1L hafnium disulfide on a platinum ditelluride electrode by ML-r2SCAN+rVV10 => ideal work of separation (unrelaxed) 0.27 J/m²